SrAlBO4 (Cm)
functional: ML-DFT-r2SCAN
static dielectric constant ε0: 8.5

rhombohedral Ra2CaB6O12 (R-3, No. 148)
functional: ML-DFT-r2SCAN
static dielectric constant ε0: 7.4

monoclinic CdSnP4 (C2, No. 5)
functional: ML-HSEsol
static dielectric constant ε0: 15.9

monoclinic ordered K0.5Li0.5TaCl6 (C2/c, No. 15)
functional: ML-r2SCAN and r2SCAN+rVV10
static dielectric constant ε0: 6.8

Be2MgSiF2 (P63/mmc)
functional: ML-DFT-r2SCAN
static dielectric constant ε0: 14.5

monoclinic K3Ba2TaO6 (C2/m, No. 12)
functional: ML-DFT-r2SCAN
static dielectric constant ε0: 17.8

monoclinic Mg7V7MoO24 (P2/m, No. 10)
functional: ML-r2SCAN+U, with HSE06's ε∞
static dielectric constant ε0: 24.1

triclinic MnGa2Se3S (P1, No. 1)
functional: ML-r2SCAN+rVV10
static dielectric constant ε0: 9.1